ML-r2SCAN with spin–orbit coupling gives Sc6TeO12 (R-3) a linear spin-splitting coefficient for holes of 0.0000 eV Å.